Surrogate-model predictions

| Compound | Method | Remark | W_sep [J/m^2] |
|---|---|---|---|
| Fm-3m ZrN(100) on R-3c Ga2O3(01-12) | surrogate r2SCAN+rVV10 | this method failed a lab check: work of separation | 1.8 |
| full-Heusler Co2MnSn(111)/t-HfO2(001) interface | surrogate r2SCAN+rVV10 | this method failed a lab check: work of separation | 1.8 |
| rhombohedral LaAlO3(01-12)/scheelite-type CaZnF4(001) interface | surrogate r2SCAN+rVV10 | - | 1.8 |
| P4/nmm BaHBr(001) on Fd-3m Si(100) | surrogate r2SCAN+rVV10 | - | 0.3 |
| Pt3Sn(111) on Ni2B(112) (CuAl2 type) | surrogate r2SCAN+rVV10 | this method has passed no lab check, and failed one on pairs that react | 3.5 |
| monoclinic Cu6Sn5(100)/rhombohedral MgTiO3(10-14) interface | surrogate r2SCAN+rVV10 | this method failed a lab check: work of separation | 0.8 |
| orthorhombic BaPd(010)/chalcopyrite-type ZnSnSb2(110) interface | surrogate r2SCAN+rVV10 | this method failed a lab check: work of separation | 1.1 |
| orthorhombic SrZnO2(100)/rhombohedral SrCN2(01-12) interface | surrogate r2SCAN+rVV10 | - | 0.5 |
| CuPd(110) on Ga-terminated Ti2GaC(0001) (211 MAX type) | surrogate r2SCAN+rVV10 | this method has passed no lab check, and failed one on pairs that react | 3.6 |
| Pm-3m BaZrO3(110) on P21/c As2Se3(010) | surrogate r2SCAN+rVV10 | - | 0.6 |
| cubic RbF(100)/orthorhombic Rb2S3(110) interface | surrogate r2SCAN+rVV10 | - | 0.2 |
| rhombohedral Ti8C5(0001)/cubic LuRh2(111) interface | surrogate r2SCAN+rVV10 | - | 5.3 |
| C11b TaNi2(001)/olivine-type BeAl2O4(100) interface | surrogate r2SCAN+rVV10 | this method failed a lab check: work of separation | 1.8 |
| monoclinic TaAs2(10-1)/cubic TaN(100) interface | surrogate r2SCAN+rVV10 | - | 1.7 |
| hexagonal LiO(0001)/orthorhombic K2PtS2(011) interface | surrogate r2SCAN+rVV10 | - | 0.7 |
| Fd-3m PrPt2(111) on P6222 NbGe2(0001) | surrogate r2SCAN+rVV10 | - | 3.1 |